Estimated by a model fitted to DFT

surrogate r2SCAN predicts that Mo_i carrying total charge +4 in Al2O3 (θ-phase) has a rate-limiting migration barrier of 1.69 eV.